# Output of a DFT surrogate for possibly hypothetical materials (not first-principles results)

Zn3Sn (space group No. 194) by ML-DFT-r2SCAN -> interband ε2 (1.5 eV) 43.9
MgIr2In2 (space group No. 127) by ML-DFT-r2SCAN -> interband ε2 (1.5 eV) 17.6
Ce8FeRe13B13 (space group R-3m) by ML-DFT-r2SCAN -> interband ε2 (1.5 eV) 33.4
CrNiRh2 (space group No. 123) by ML-DFT-r2SCAN -> interband ε2 (1.5 eV) 38.9
Mg8Zn2Ga (space group No. 12) by ML-DFT-r2SCAN -> interband ε2 (1.5 eV) 44.1
TiSnTe4 (space group No. 12) by ML-r2SCAN+rVV10 -> interband ε2 (1.5 eV) 14.5
Al2Ni2PPd (space group No. 189) by ML-DFT-r2SCAN -> interband ε2 (1.5 eV) 18.1
La3PtIn (space group No. 65) by ML-DFT-r2SCAN -> interband ε2 (1.5 eV) 24.8
Sc2Ni4InAs (space group P-3m1) by ML-DFT-r2SCAN -> interband ε2 (1.5 eV) 17.9
MgHfPd2In2 (space group No. 194) by ML-DFT-r2SCAN -> interband ε2 (1.5 eV) 16.0
K3Bi2MgO9 (space group P-3m1) by ML-DFT-r2SCAN -> interband ε2 (1.5 eV) 1.04
Ca2IrPt3In4 (space group No. 115) by ML-DFT-r2SCAN -> interband ε2 (1.5 eV) 24.1
VAu2Ga (space group No. 59) by ML-DFT-r2SCAN -> interband ε2 (1.5 eV) 28.9
Sn4AlTe7 (space group No. 164) by ML-r2SCAN+rVV10 -> interband ε2 (1.5 eV) 13.4
Ca3Rh2Ga9 (space group No. 71) by ML-DFT-r2SCAN -> interband ε2 (1.5 eV) 27.1
Ru3Au5 (space group Pmmn) by ML-DFT-r2SCAN -> interband ε2 (1.5 eV) 43.4
BaScTa3S9 (space group C2/m) by ML-DFT-r2SCAN -> interband ε2 (1.5 eV) 0.386
Hf2ZnSn4Te4 (space group No. 164) by ML-r2SCAN+rVV10 -> interband ε2 (1.5 eV) 20.2
In8Cu5Ag12Rh25 (space group C2/c) by ML-DFT-r2SCAN -> interband ε2 (1.5 eV) 27.0
GeMoTeS3 (space group No. 156) by ML-r2SCAN+rVV10 -> interband ε2 (1.5 eV) 4.08
ThAu2Sn (space group No. 225) by ML-DFT-r2SCAN -> interband ε2 (1.5 eV) 29.9
NiPd2Bi2 (space group No. 72) by ML-DFT-r2SCAN -> interband ε2 (1.5 eV) 30.0
GaRu4B4 (space group P42/n) by ML-DFT-r2SCAN -> interband ε2 (1.5 eV) 20.7
CoPd4Ru4 (space group No. 139) by ML-DFT-r2SCAN -> interband ε2 (1.5 eV) 53.9